Estimated by a model fitted to DFT

ML-predicted HSE06 run on 4H-SiC [P6₃mc], Ag–Al complex (AgSi–AlC) finished: binding energy (positive if they attract) (Ag_Si(0) + Al_C(+2) → Ag_Si–Al_C(+2)) = 2.37 eV